Approximate values from a learned model for real and hypothetical materials

ML-r²SCAN+rVV10 gives Cr(110) bonded to PdSi(111) (MnP structure) (remark: this method failed a lab check) a work of separation of 3.6 J/m². ML-r²SCAN+rVV10 predicts that Sn(100) bonded to PbO(001) (litharge structure) (remark: this method failed a lab check) has a work of separation of 0.4 J/m². ML-r²SCAN+rVV10 gives Pb(111) on W2C(111) (ζ-Fe2N structure) (remark: this method failed a lab check) a work of separation of 2.0 J/m². ML-r²SCAN+rVV10 gives Pb(111) on ZrSi(210) (FeB structure) (remark: this method failed a lab check) a work of separation of 1.3 J/m². ML-r²SCAN+rVV10 predicts that Zn(0001) bonded to SrF2(111) (fluorite structure) (remark: this method failed a lab check) has a work of separation of 0.4 J/m². ML-r²SCAN+rVV10 predicts that Cr(110) on CaMoO4(112) (scheelite structure) (remark: this method failed a lab check) has a work of separation of 1.7 J/m². ML-r²SCAN+rVV10 predicts that Cr(110) bonded to LaOCl(001) (matlockite structure) (remark: this method failed a lab check) has a work of separation of 0.7 J/m². ML-r²SCAN+rVV10 gives Tl(0001) bonded to B-terminated Mo2B(001) (CuAl2 structure) (remark: this method failed a lab check) a work of separation of 1.5 J/m². ML-r²SCAN+rVV10 gives AgMg(110) bonded to MoN(10−11) (δ-MoN structure) (remark: this method failed a lab check) a work of separation of 2.3 J/m². ML-r²SCAN+rVV10 gives Na(110) on WO3(010) (monoclinic tungsten trioxide structure) (remark: this method failed a lab check) a work of separation of 1.8 J/m². ML-r²SCAN+rVV10 predicts that Mg(0001) on ZrC(001) (rock salt structure) (remark: this method failed a lab check) has a work of separation of 1.6 J/m². ML-r²SCAN+rVV10 gives Al3Sc(111) bonded to SiO2(111) (α-cristobalite structure) (remark: this method failed a lab check) a work of separation of 0.8 J/m².